Estimates, from a fitted model

For each compound: ML-estimated volume per atom [Å³ per atom]; ML-estimated T_m [K]; ML-estimated thermal conductivity [W/(m K)]; ML-estimated formation enthalpy per atom [eV per atom]
GaB5H10C2N2O10: 9.31 594 1.55 -1.40
CoCsK2C6N6: 19.93 641 1.57 -0.21
Sr-Tl-Hg compound SrTl2Hg2: 27.4 773 19.3 -0.34
MnP4H8Pb2Br2O4: 15.65 676 1.04 -0.82
MnNi2F8 (manganese nickel fluoride): 11.47 1016 3.10 -2.33
LuFe4K3O12 (space group Im-3): 12.01 1316 3.14 -1.87
Cs2F6NaRh: 16.86 1070 1.09 -2.65
RhNbC4N2Br6: 25.6 514 1.58 -0.15